| Formula | Theory | Remark | Work of separation [J/m²] |
|---|---|---|---|
| Pd(001) on NiGe(011) (MnP structure) | ML-r2SCAN+rVV10 | this method failed a lab check | 3.4 |
| NiAl(110) deposited on NbO(110) | ML-r2SCAN+rVV10 | this method failed a lab check | 2.7 |
| Co(0001) on NiGe(111) (MnP structure) | ML-r2SCAN+rVV10 | this method failed a lab check | 3.2 |
| NiAl(110) deposited on B-terminated TiB2(0001) | ML-r2SCAN+rVV10 | this method failed a lab check | 4.0 |
| Nb(110) deposited on V-terminated V3Si(111) | ML-r2SCAN+rVV10 | this method failed a lab check | 4.3 |
| Li(110) deposited on MgF2(100) | ML-r2SCAN+rVV10 | this method failed a lab check | 0.5 |
| Li(110) deposited on RuO2(100) | ML-r2SCAN+rVV10 | this method failed a lab check | 3.9 |
| Cd(0001) deposited on W2C(101) | ML-r2SCAN+rVV10 | this method failed a lab check | 2.2 |